These notes report only estimates from a machine-learned model of what the named methods would give, not calculations or measurements. Some random noise has been added.

Here the defect-pair binding energy (all species neutral, positive for attraction) for one Mn atom in an interstitial position in the first coordination shell of Co substituting for In in zinc-blende InP is given by surrogate HSE06 as 1.8 eV.
The value we adopt for the surrogate HSE06 pair binding energy (energy of the isolated neutral defects minus that of the neutral pair) of an empty Y lattice site immediately neighbouring Si at a site normally held by O in bixbyite Y2O3 is 6.8 eV.
For the neutral complex binding energy of one Zn atom in an interstitial position and a single Sc interstitial in adjacent positions in the bulk 2H-WSe2 lattice, surrogate HSE06 yields 0.80 eV.
[surrogate HSE06] The pair binding energy (neutral charge states, negative if unbound) for a complex of the S_i defect and substitutional Pd on the La site at nearest-neighbour separation in hexagonal La2O3 is 2.4 eV.
In the surrogate HSE06 description of the N interstitial immediately neighbouring the Bi_Ca substitutional defect in fluorite CaF2, the pair binding energy (energy of the isolated neutral defects minus that of the neutral pair) is 3.6 eV.
[surrogate HSE06] The pair binding energy (energy of the isolated neutral defects minus that of the neutral pair) for the V_N defect and Cl on the N sublattice on neighbouring sites in BN (P63/mmc) is 4.7 eV.
For zinc-blende GaAs containing Be on the Ga sublattice and one Ca atom in place of a host Ga atom as nearest neighbours, the surrogate HSE06 binding energy (neutral pair relative to its separate neutral parts, positive if bound) is 0.62 eV.
If surrogate HSE06 is used for Br on the N sublattice directly beside Bi occupying one N site in wurtzite GaN, the resulting neutral-pair binding energy (positive when the pair is more stable than its separate neutral parts) is 0.27 eV.
Question: For interstitial O immediately neighbouring O at a site normally held by F in CaF2 (Fm-3m) (remark: all defects neutral), what is the defect-pair binding energy in surrogate HSE06? Answer: 2.4 eV.
